Estimates, from a fitted model

For each compound: ML-estimated bandgap [eV]; ML-estimated high-frequency dielectric constant
Mg2CoS3: 2.01 5.6
Zn3SeS2 (P63mc): 3.20 5.4
LaZn3P1.5N1.5 (P63/mmc, #194): 0.87 10.5
Mn2Te0.9O0.1Se: 2.05 7.7
BaSi2S5: 4.23 4.41
Si0.1W0.9Se2: 1.52 11.7
ZrH2O3: 5.39 3.86
Ba(HS)2: 3.98 3.68
AgZn2In0.9As0.1Se4: 1.44 6.7
InTi4S8: 0.34 11.1
Sr0.23Zn0.77O (Fm-3m): 3.38 3.93
KHgAsSe3: 1.87 6.6
K0.94Rb0.06GeTaS5: 1.88 6.2
Mg1.4Ga1.6O4: 5.28 3.20
In2B(VO4)3: 2.93 3.71
LaSbTe2O (P4/nmm, #129): 0.63 17.1
K2Mg(SeO3)2 (R-3m, #166): 5.39 2.90
Pr2Ta2BNO8: 3.23 4.56
K2Pr2Sb2Se9: 1.42 7.8
Na5SmIn2S7: 2.83 4.47
GeZn4S6 (Cc, #9): 3.11 5.5
Nb2Se8Sr3: 1.33 7.8
Ca2FeSbO6: 2.28 4.38
Zn(BiO2)2 (P42/mbc, #135): 2.57 5.1